* Cs2GaSbTe4 (space group Pmn21), (110) surface, from the bulk band edges: ML-DFT-HSE06 VBM depth below vacuum 3.92 eV
* V₄Co₅As₅ (3 1 2) surface (space group I4̄, tetragonal), from the bulk band edges: ML-DFT-HSE06 VBM depth below vacuum 5.14 eV
* BeSnAsP (0 1 0) surface (space group Cc, monoclinic), from the bulk band edges: ML-DFT-r2SCAN VBM depth below vacuum 5.15 eV
* MgAl2Ge2O8 (space group P-3), (20-21) surface, from the bulk band edges: ML-DFT-HSE06 VBM depth below vacuum 9.43 eV
* NiRuSbO₆ (0001) surface (space group P3̄1c, trigonal), from the bulk band edges: ML-r2SCAN+U VBM depth below vacuum 7.15 eV
* BiCdVO₅ (1 0 2̄) surface (space group P2₁/c, monoclinic), from the bulk band edges: ML-DFT-r2SCAN VBM depth below vacuum 7.01 eV
* AcMg₃Bi₃ (1 1 2) surface (space group I4₁md, tetragonal), from the bulk band edges: ML-r2SCAN+rVV10 VBM depth below vacuum 4.16 eV
* BaOF (1 0 0) surface (space group C2/m, monoclinic), from the bulk band edges: ML-DFT-HSE06 VBM depth below vacuum 5.65 eV